Surrogate-model predictions for possibly hypothetical materials (not calculations):

compound, space group, method, ΔEf [eV atom⁻¹]
Mg7CrGe9Rh4Au14, R-3m, ML-r2SCAN meta-GGA, -0.33
In7IrNbO8, F-43m, ML-r2SCAN meta-GGA, -1.58
Sr2MnCuC, P4/mmm, ML-r2SCAN meta-GGA, 0.08
Mg9Ta4V3CoSn12, Imma, ML-r2SCAN meta-GGA, -0.13
YPd14Bi, P4/mmm, ML-r2SCAN meta-GGA, -0.27
Ca5Y2O7, I4/mmm, ML-r2SCAN meta-GGA, -3.15
Tb5Zr4Fe3Ru3Rh2, Pbam, ML-r2SCAN meta-GGA, -0.42
KZr8N11, P-3m1, ML-r2SCAN meta-GGA, -1.65